Machine-learning estimates (not simulated directly).

ML-r²SCAN run on ZrGa6Sn in P4/mmm finished: hyperbolic bandwidth = 0.000 eV
ML-r²SCAN run on CaMg4Zn5In5Pt in P-62m finished: hyperbolic bandwidth = 0.000 eV